About these data: all values are estimated by a machine-learned model of the named method and are neither calculated nor measured. Some random noise has been added.

As for the 1NN complex of substitutional Ta on the W site with the H-on-S substitution in monolayer WS2, the complex binding energy (sum of the two neutral formation energies minus that of the neutral pair) with ML-estimated HSE06 comes out at 1.23 eV.
Method: ML-estimated HSE06; property: pairing energy (isolated neutral defects minus neutral pair, positive if bound); structure: P occupying one C site in the first coordination shell of a single Hf interstitial in diamond; value: about 2.42 eV.
Estimated pair stabilization energy (energy saved by combining two neutral defects into a neutral complex) for substitutional Si on the O site and an interstitial Ag atom in adjacent positions in the monoclinic ZrO2 lattice (ML-estimated HSE06): 2.2 eV.
The table lists the ML-estimated HSE06 defect binding energy (pair and separate parts all uncharged, positive means bound) for the 1NN complex of the H_P substitutional defect with the vanadium-on-In substitution in InP (F-43m) as 1.1 eV.
For a single Nb atom replacing Ge next to Cl at an interstitial site in rutile GeO2, we find the ML-estimated HSE06 pair binding strength (energy by which the neutral pair lies below its separate neutral constituents) to be 3.1 eV.
